| crystal | space group | case | functional | remark | result |
|---|---|---|---|---|---|
| PtGeSe4 | C2/m | - | ML-HSE | - | predicted VBM–CBM gap 1.0 eV |
| melt-quenched amorphous Ta26Hf23As12Se39 (at.%) | - | - | ML-r²SCAN | a learned potential made the glass | static relative permittivity 19 |
| Cr3Ge/CdS (0001) metal-semiconductor junction | - | - | ML-r²SCAN | - | interfacial energy per unit area (γ_int) 1.2 J m⁻² |
| Sc3Ga20FeCu4 | P-1 | - | ML-r²SCAN | - | predicted VBM–CBM gap 0.0 eV |
| ordered Mg0.5Cd0.5Se(11-20) slab | R3m | - | ML-r²SCAN | - | energy of oxygen adsorption with the regularized-restored SCAN (r²SCAN) functional 1.3 eV |
| amorphous Fe62Nb14B14P10 | - | - | ML-r²SCAN | a learned potential made the glass | gravimetric density 7.4 g/cm3 |
| Mo (110) coating on B-terminated NbB2 (0001) | - | - | ML-r²SCAN+rVV10 | this method failed a lab check | work of separation W_sep 5.5 J m⁻² |
| Pnma TiSi(001) on R3c LiTaO3(11-20) | - | - | ML-r²SCAN+rVV10 with HSE06 band edges | this method failed a lab check | Ec − EF at the interface 0.9 eV |
| Fm-3m NaCl(110) on R-3c Al2O3(0001) | - | - | ML-r²SCAN+rVV10 | this method failed a lab check | work of separation W_sep 1.1 J m⁻² |
| NiLaSi3 | I4mm | neutral lanthanum vacancy defect, lanthanum chemical potential at its upper limit | ML-r²SCAN | - | E_form 4.5 eV |
| Ta2HfCdO8 | C2/c | - | ML-HSE | - | static relative permittivity 19 |
| Mo3SmLiO8 | P3m1 | - | ML-HSE | - | electronic dielectric constant 5.4 |